{"formula": "BiKNiO₆Te", "sg": "Pc, monoclinic", "case": "absolute temperature 300 K", "xc": "ML-r2SCAN", "isotopically pure lattice thermal conductivity [W/(m K)]": 2.03}
{"formula": "Cu2ZnGeTe3S", "sg": "Cm", "case": "temperature: 300", "xc": "ML-r2SCAN", "mean lattice thermal conductivity with one isotope of each element at 300 K by the Boltzmann equation in r2SCAN [W/(m K)]": 6.8}
{"formula": "Be₂F₈K₃Li", "sg": "P1̄, triclinic", "case": "temperature: 300", "xc": "ML-r2SCAN", "mean lattice thermal conductivity with one isotope of each element at 300 K by the Boltzmann equation in r2SCAN [W/(m K)]": 0.94}
{"formula": "CdI₆Zn₂", "sg": "Fdd2, orthorhombic", "case": "temperature: 300", "xc": "ML-r2SCAN+rVV10", "mean lattice thermal conductivity with one isotope of each element at 300 K by the Boltzmann equation in r2SCAN [W/(m K)]": 0.247}